compound, functional, electron barrier [eV]
TiN (001) bonded to SnO₂ (101) (rutile structure), ML-r2SCAN+rVV10 with HSE06 band edges, -0.41